| Formula | Space group | Theory | Result |
|---|---|---|---|
| cubic SrF$_2$(111) on a monoclinic Sb$_2$AsS$_2$(20-1) substrate | - | ML-r²SCAN+rVV10 | interface dipole barrier -0.17 eV |
| Dy$_2$PtAl$_6$Si$_4$ | R-3m | ML-r²SCAN | mean sound speed 3.63 km/s |
| CoPd$_2$Al$_3$ | P-3m1 | ML-r²SCAN | ε″ (interband, 3 eV) 8.9 |
| Ta2RuAu | Pmma | ML-r²SCAN | reflectance at the dip 52.5 % |
| Cs$_2$Ac$_2$In$_4$CuBr$_{13}$ | P2$_1$/m | ML-r²SCAN+rVV10 shifted to the HSE06 gap | Abbe number (ν$_d$) 15.2 |
| Pd$_3$InSn$_2$ | Cmcm | ML-r²SCAN | ε″ (interband, 1.25 eV) 18.3 |
| Fe$_3$IrAs$_8$ | P2/m | ML-r²SCAN | N(E$_F$) 0.157 per eV per atom |
| Sr$_3$AlIn$_2$Ir | C2/m | ML-r²SCAN | magnetisation μ$_{0M}$ 0.020 T |
| Cs$_2$SnOF$_5$ | Cmcm | ML-r²SCAN+rVV10 shifted to the HSE06 gap | estimated blueshift of the absorption onset from the bandgap 0.871 eV |
| Y$_3$Ag$_3$ZrSe$_8$ | R-3m | ML-r²SCAN+rVV10 shifted to the HSE06 gap | birefringence at a wavelength of 589 nm 0.211 |
| C8H12Cl2P4Zn | P-1 | ML-r²SCAN+SOC | r2SCAN+SOC band gap 3.84 eV |
| Zr$_4$HgBiN$_2$ | P-6m2 | ML-r²SCAN | minimum principal-axis bare plasma energy ħω_p,min 2.46 eV |